crystal; space group; system; theory; remark; result
Ca2GaGe6; Cmce; (110) surface plane; ML-r²SCAN; -; surface energy 0.78 J/m²
SiO2/HfO2 (amorphous, oxide dipole layer with Be/Yb = 50/50, Be + Yb dose: 3.6×10¹⁴ atoms/cm²); -; -; ML-r²SCAN; "a learned potential made the glass; this method failed a lab check; the HfO2 is largely crystalline"; threshold shift -0.139 V
RuSb on AlN(0001); -; -; ML-r2SCAN with HSE06 band edges; this method failed a lab check; electron barrier 1.90 eV
CaY2B10O19; C2; -; ML-r²SCAN; -; bulk modulus 107 GPa
AsTeO4Cl; P21; -; ML-r2SCAN+rVV10; -; energy of formation -1.18 eV per atom
Rb2CdSn2S4; Iba2; (100) surface plane, from the bulk band edges; ML-r²SCAN; -; ionization potential 4.51 eV
Ca2SnS4; I-4; -; ML-r2SCAN+rVV10; without LO-TO splitting; top optical phonon 365 cm⁻¹
Pd4Ge2As3S3; P2_1; (100) surface plane; ML-RPBE; -; adsorption energy of N by RPBE 1.60 eV
ZrPtMg; P-62m; -; ML-r²SCAN; without LO-TO splitting; top optical phonon 296 cm⁻¹
Sr2CoTe2O7; C2/c; (010) surface plane, from the bulk band edges; ML-HSE; -; ionization potential 5.53 eV
Ti2AsSe2; R-3m; -; ML-r²SCAN; -; resistivity at 300 K 72 μΩ cm
ordered CdSn0.5Ge0.5As2; I-4; -; ML-r²SCAN; -; static permittivity 17.9